At the ML-r²SCAN+rVV10 with HSE06 band edges level, the AlB2-type YSi₂ (101̄1)/cubic ZnS (100) interface (remark: this method failed a lab check) shows a φBn of 1.6 eV.
At the ML-r²SCAN with HSE06 band edges level, a film of HfRu on InGaAs₂ (110) (remark: this method failed a lab check) shows a φBn of -0.2 eV.
According to ML-r²SCAN+rVV10 with HSE06 band edges, monolayer SnO on TiC(100) (remark: this method failed a lab check) has a φBn of 1.6 eV.
At the ML-r2SCAN meta-GGA level, a film of AuIn₂ on Si (100) shows an energy per unit interface area of 0.9 J m⁻².
According to ML-r2SCAN meta-GGA, the rubidium copper selenide Rb₂Cu₂Se₃ (Pnma, No. 62) has an effective mass of electrons of 1.7 m_e.
At the ML-r²SCAN+rVV10 level, a two-layer NiTe₂I₂ slab (remark: this method failed a lab check) shows an interlayer separation energy of 0.28 J m⁻².
According to ML-r²SCAN+rVV10 with HSE06 band edges, antiperovskite Sr₃BiN (110)/orthorhombic AlInN₂ (010) [wurtzite (10-10)] has a valence band discontinuity ΔEv (positive if higher in the film) of 1.9 eV.
At the ML-r2SCAN meta-GGA level, the silver lithium lead oxide Ag₂Li₁₄Pb₃O₁₄ (Immm, No. 71) shows a bulk modulus B of 91 GPa.
According to ML-r²SCAN+U, the strontium lanthanum rhodium oxide Sr₂LaRhO₆ (P2₁/c, No. 14) has an estimated Eg of 0.1 eV.
At the ML-r2SCAN meta-GGA level, the (101) surface of Ho2AsO2 (I4/mmm) shows a WF of 4.0 eV.
According to ML-r²SCAN+D3, amorphous As13Ge11Se47S29 (remark: a learned potential made the glass) has a formation energy E_f of -0.1 eV/atom.
According to ML-r²SCAN with HSE06 band edges, Y3Si5 on 4H-SiC(0001) (remark: this method failed a lab check) has a φBn of 1.1 eV.
At the ML-r2SCAN meta-GGA level, sodalite-type Al₆O₁₂Sr₄Te shows a Tr(κL)/3 of the isotopically pure material at 300 K (BTE, r2SCAN functional) of 1.7 W/m-K.
According to ML-r²SCAN+rVV10 with HSE06 band edges, the S self-interstitial in P₁₀S₉Se₆ (P1̄, No. 2) (under the most favorable growth conditions for the defect) (remark: further charges may be stable) has a ΔHf (EF = E_VBM + Eg/2) of 0.6 eV.
At the ML-r²SCAN+rVV10 with HSE06 band edges level, monolayer h-BN on a Mg (0001) electrode (remark: this method failed a lab check) shows a φBn of 2.5 eV.
At the ML-HSE06 hybrid DFT level, CaIn₂Cl₆·5H₂O (C2/c, No. 15) shows an estimated Eg of 4.9 eV.